Neural-network predictions for materials that may not exist (not first-principles results).

ML-r2SCAN+rVV10 gives Pm-3m ScAl3(111) on P-3m1 ZrS2(0001) (remark: this method failed a lab check) a work of separation of 0.8 J/m².